Estimates for ideal, clean interfaces

Calculations on orthorhombic V2B3(010) covered by cubic Ir(110) with ML-estimated r2SCAN+rVV10 yield an ideal work of separation (W_sep) of 5.66 J m-2.

Calculations on Pm-3n W(100) on Im-3m V(111) with ML-estimated r2SCAN+rVV10 yield an ideal work of separation (W_sep) of 5.91 J m-2.